Surrogate-model predictions:

- ScIn2W4N6 [R-3m], (0001) surface: an ML model of the study of adsorption in HSE06 (starting from r2SCAN's structures) HSE06-calculated hydrogen adsorption energy ΔE_H -0.08 eV
- CaFeBr5 [Immm]: ML-r2SCAN+U predicted electronic band gap 1.82 eV
- RhPb on top of β-Ga2O3(010): ML-r2SCAN interface energy 1.50 J m⁻²
- amorphous B39Si39Sr22 oxide: ML-r2SCAN (remark: a learned potential made the glass) static relative permittivity 6.12
- amorphous Ni94Si6 oxide: ML-r2SCAN with HSE06's shift (remark: a learned potential made the glass; this method failed a lab check) predicted Tauc band gap 3.94 eV
- NaSc2AlAg2O6 [P21]: ML-r2SCAN, quasi-harmonic to first order r²SCAN orientation-averaged coefficient of linear thermal expansion at 300 K 7.5 10⁻⁶/K
- YTmCu4Ag2S8 [Pm]: ML-r2SCAN average linear thermal expansivity at T = 300 K 12.3 10⁻⁶/K
- KAg3S2 [C2/m], Sr replacing Ag: ML-r2SCAN with HSE06 band edges (remark: further charges may be stable) (+/0) level relative to the valence band maximum 1.06 eV
- ordered Hf0.5Ti0.5O2 [P2/c], F replacing O: ML-HSE06 (remark: further charges may be stable) (+/0) level relative to the valence band maximum 3.89 eV
- amorphous Al2Hf2O7 on SiGe3: ML-r2SCAN with hybrid band edges (remark: a learned potential made the glass; this method failed a lab check) conduction-edge offset (insulator minus the semiconductor) 2.52 eV
- NiMn2(PO4)3 [C2]: ML-HSE06 high-frequency dielectric constant 3.77
- amorphous SiO2/HfO2 with an oxide layer of 75% Gd and 25% La: ML-r2SCAN (remark: a learned potential made the glass; this method failed a lab check; the HfO2 is largely crystalline) ΔVt -0.506 V
- AlN [F-43m], Si on N's site: ML-r2SCAN with HSE06 band edges (remark: further charges may be stable) (+/0) level relative to the valence band maximum 2.34 eV
- V2Mn4Ga3 [P-3m1]: ML-r2SCAN compression modulus 95 GPa
- LaSr3Cu2 [C2/m]: ML-r2SCAN+rVV10 compression modulus 19.2 GPa
- CaB2S4(10-14) surface [R-3], from the bulk band edges: ML-r2SCAN valence band maximum below the vacuum level 6.81 eV